crystal; space group; system; theory; remark; result
Li2Se (103); I4/mmm; -; ML-r2SCAN+rVV10; -; surface formation energy 0.5 J/m^2
Na3Gd3(BO3)4; P63mc; -; ML-r2SCAN+rVV10; -; formation energy per atom -3.0 eV/atom
R-3m SnSb2Te4 (0001) covered by Imma SiB3 (010); -; -; ML-r2SCAN+rVV10 with HSE06 band edges; -; barrier height for holes going from SiB3 to SnSb2Te4 -1.1 eV
Fd-3m ZnCr2O4 (110) covered by Pm-3m KMgF3 (100); -; -; ML-r2SCAN+rVV10 with HSE06 band edges; -; barrier height for holes going from KMgF3 to ZnCr2O4 -3.3 eV
NaYAgSn; F-43m; -; ML-DFT-r2SCAN; -; plasma frequency ωp 4.3 eV
Ir (111)/GeS monolayer contact; -; -; ML-r2SCAN+rVV10; -; rigid work of separation 2.2 J/m^2
Ra2EuBiO6; R-3; -; ML-DFT-r2SCAN; -; shear modulus 53 GPa
Li5RhIr4; P-6m2; -; ML-r2SCAN+rVV10, from the Fermi surface; -; average Drude plasma frequency 6.8 eV
BaTa3O7; I-4; -; ML-DFT-PBEsol; -; formation energy per atom -2.8 eV/atom
amorphous Al79H21 at 2.661 g/cm³; -; -; ML-r2SCAN+rVV10; a learned potential made the glass; formation energy 0.1 eV/atom
CoH26C26N6O10; P-1; -; ML-r2SCAN+rVV10; -; estimated Eg 1.5 eV
AgMgPSe4; I-4; (100) surface; ML-r2SCAN+rVV10; -; IP 6.0 eV
Cu (001) on top of BaF2 (110) (fluorite type); -; -; ML-r2SCAN+rVV10 with HSE06 band edges; -; n-type Schottky barrier 3.7 eV
Ba5Sr2Ca12; Pmn21; -; ML-DFT-r2SCAN; -; plasma frequency ωp 1.2 eV
Ba2PN3; C2/c; barium–phosphorus anti-site defect pair, charge: 0; ML-DFT-r2SCAN; -; defect formation energy E_form of a closely spaced antisite pair 7.2 eV
LiScTi2O6; Pmc21; vacancy-mediated scandium self-diffusion, ion charge: 1, path: the easiest; ML-r2SCAN on a learned potential's paths; -; activation energy for migration 2.3 eV
a-SiO2/a-HfO2 heterostructure with a ternary oxide interlayer of 75 cation% Be and 25 cation% La; -; -; ML-DFT-r2SCAN; "a learned potential made the glass; this method failed a lab check; the HfO2 is largely crystalline"; ΔVT -0.17 V
junction between Si1−xGex (x = 0.6875) and Si1−xGex (x = 0.65625) (substrate: Si0.5Ge0.5(001)); -; -; ML-HSE06 + SOC; this method failed a lab check; barrier height for electrons going from Si0.3125Ge0.6875 to Si0.34375Ge0.65625 0.0 eV
Hf2Tl2V2P2O13; P1; -; ML-DFT-r2SCAN; -; estimated Eg 1.1 eV
Fe6Ni3Rh2S13; P213; -; ML-DFT-r2SCAN; -; plasma frequency ωp 0.8 eV
Yb3Si5 on InAlP2(001); -; -; ML-r2SCAN with HSE06 band edges; this method failed a lab check; n-type Schottky barrier 0.8 eV
Zn3GaAsS3; P-1; -; ML-r2SCAN+rVV10; -; formation energy per atom -0.8 eV/atom
P213 RhSi(110) on R-3m Cs2O(0001); -; -; ML-r2SCAN+rVV10 with HSE06 band edges; this method failed a lab check; n-type Schottky barrier 1.7 eV
Sn2AuGa3; Pmm2; -; ML-DFT-r2SCAN; -; plasma frequency ωp 7.4 eV